Surrogate-model predictions

α-Al2O3 (R-3c), In on Al's site next to Y on Al's site
functional: surrogate HSE06
binding energy Eb (In_Al× + Y_Al× -> (In_Al–Y_Al)×, positive means attraction): 0.05 eV

alpha-quartz SiO2 (P3221), C on O's site next to Te on O's site
functional: ML-HSE06
binding energy Eb (C_O•• + Te_O• -> (C_O–Te_O)•••, positive means attraction): 1.13 eV

β-gallium sesquioxide (C2/m), vanadium interstitial neighboring an oxygen self-interstitial
functional: ML-predicted HSE06
binding energy Eb (Fermi level in the middle of the gap, positive means attraction): 1.1 eV

m-zirconium(IV) oxide, manganese interstitial neighboring cadmium substituting for zirconium (Mn_i–Cd_Zr)
functional: estimated HSE06
binding energy Eb (Fermi level at the host's own trapped hole's level, positive means attraction): 0.41 eV

ZnTe (zinc telluride), zinc-site vacancy neighboring carbon substituting for zinc (VZn–CZn)
functional: surrogate HSE06
binding energy Eb (neutral defects, positive means attraction): 2.36 eV

4H-carborundum, vacancy-assisted diffusion of substitutional magnesium on carbon sites, q = +2
functional: ML-predicted HSE06
migration barrier: 4.78 eV

InP (indium monophosphide), sulfur substituting for phosphorus neighboring germanium substituting for indium (SP–GeIn)
functional: estimated HSE06
binding energy Eb (Ge_In• + S_P• + 2 e⁻ -> (Ge_In–S_P)×, positive means attraction): -0.26 eV

AlAs (aluminium arsenide), selenium hopping between interstitial positions, q = -2
functional: ML-r2SCAN
migration barrier: 1.28 eV

ceria (ceric oxide), cobalt interstitial neighboring arsenic substituting for oxygen (Co_i–As_O)
functional: surrogate HSE06
binding energy Eb (As_O••• + Co_i••• -> (As_O–Co_i)••••••, positive means attraction): -0.54 eV

AlN (aluminium nitride), beryllium substituting for aluminum neighboring arsenic substituting for aluminum (BeAl–AsAl)
functional: estimated HSE06
remark: shallow levels aren't counted
transition level (+/-) above Ev: 3.65 eV

Si (elemental silicon), antimony on a lattice site neighboring silver on a lattice site (SbSi–AgSi)
functional: ML-predicted HSE06
remark: shallow levels aren't counted
donor level (+/0) above Ev: 0.35 eV

GaN (gallium mononitride), sulfur substituting for nitrogen neighboring potassium substituting for gallium (SN–KGa)
functional: estimated HSE06
binding energy Eb (K_Ga′′ + S_N• -> (K_Ga–S_N)′, positive means attraction): 1.09 eV